Neural-network predictions (not calculations)

With ML-r²SCAN with HSE06's shift, we obtain for amorphous As20Te64Se16 (remark: a learned potential made the glass; this method failed a lab check) a predicted Tauc gap of 0.66 eV.